ML estimates for real and hypothetical materials

amorphous Al61Cu39 oxynitride with 11% N / ML-r2SCAN+rVV10 (remark: a learned potential made the glass) / density 3.92 g/cm³
a-Ge–As–Te (25 at.% Ge, 30 at.% As and 45 at.% Te) / ML-r2SCAN+rVV10 (remark: a learned potential made the glass) / density 5.22 g/cm³
amorphous In49Zn28Ga23 oxide / ML-r2SCAN+rVV10 (remark: a learned potential made the glass) / density 6.23 g/cm³
a-SiHfLaSnOx (Si:Hf:La:Sn = 33:27:23:17) / ML-r2SCAN+rVV10 (remark: a learned potential made the glass) / density 5.88 g/cm³
a-Si–Sb–S (45 at.% Si, 17 at.% Sb and 38 at.% S) / ML-r2SCAN+rVV10 (remark: a learned potential made the glass) / density 2.94 g/cm³
a-Si-Mg-B-O-N (cation ratio Si:Mg:B = 80:15:5, N/(N+O) = 0.77) / ML-r2SCAN+rVV10 (remark: a learned potential made the glass) / density 2.90 g/cm³
a-Ag–Sb–Te (9 at.% Ag, 20 at.% Sb and 71 at.% Te) / ML-r2SCAN+rVV10 (remark: a learned potential made the glass) / density 6.16 g/cm³
a-AlSiLaOx (Al:Si:La = 57:24:19) / ML-r2SCAN+rVV10 (remark: a learned potential made the glass) / density 3.69 g/cm³
a-SiBLiOx (Si:B:Li = 71:21:8) / ML-r2SCAN+rVV10 (remark: a learned potential made the glass) / density 2.15 g/cm³
amorphous Si97Sn3 oxynitride with 16% N / ML-r2SCAN+rVV10 (remark: a learned potential made the glass) / density 2.50 g/cm³
amorphous Sb46Al8Se46 / ML-r2SCAN+rVV10 (remark: a learned potential made the glass) / density 5.22 g/cm³
a-BiPbOx (Bi:Pb = 60:40) / ML-r2SCAN+rVV10 (remark: a learned potential made the glass) / density 8.23 g/cm³